Machine-learning estimates, not calculations

Crystal	Functional	Remark	Work of separation [J/m²]
Fm-3m Al(100)/P6_3/mmc TiSe(10-10) interface	ML-predicted r2SCAN+rVV10	-	0.93
Pca2_1 HfO2(110)/P-43m Cu3NbSe4(110) interface	ML-predicted r2SCAN+rVV10	-	0.87
I4/mcm Zr2Ni(110)/Cmcm Zr3AlN(021) interface	ML-predicted r2SCAN+rVV10	-	3.52
Pm-3m FeRh(111)/P6_3mc ZnO(0001)A interface	ML-predicted r2SCAN+rVV10	this method failed a lab check: work of separation	3.13
Fm-3m InTe(111) on Fd-3m C(111)	ML-predicted r2SCAN+rVV10	this method failed a lab check: work of separation	2.4
I4/mcm Mo2B(211)/P6_3/mmc PdTe(0001) interface	ML-predicted r2SCAN+rVV10	-	3.36
P4/mbm V3B2(100) on I4/mcm AgAuF4(101)	ML-predicted r2SCAN+rVV10	this method failed a lab check: work of separation	3.88
I-42d CuBSe2(110) on P-3m1 MgAl2C2(0001)	ML-predicted r2SCAN+rVV10	-	0.61
F-43m CdSe(110)/I-42d CuAlTe2(110) interface	ML-predicted r2SCAN+rVV10	-	1.02
Hf(0001)/Ni2B(101) stack	ML-predicted r2SCAN+rVV10	this method has passed no lab check, and failed one on pairs that react	4.9
Pm-3m Fe4N(100)/P4/nmm CuMnAs(100) interface	ML-predicted r2SCAN+rVV10	-	3.34
Cmcm BaPd(111)/P4/nmm SnO(001) interface	ML-predicted r2SCAN+rVV10	this method failed a lab check: work of separation	0.76
Fm-3m Al(111) on P-3m1 CaMg2As2(0001)	ML-predicted r2SCAN+rVV10	this method failed a lab check: work of separation	0.81
I-43d Sc4C3(100)/Fm-3m NaI(100) interface	ML-predicted r2SCAN+rVV10	-	0.6
Pnnm PtGe2(010)/Pmc2_1 ScAlN2(100) [wurtzite (11-20)] interface	ML-predicted r2SCAN+rVV10	this method failed a lab check: work of separation	1.57
Cmmm BiTi8O7(010)/I4/mmm TiAl3(112) interface	ML-predicted r2SCAN+rVV10	-	1.87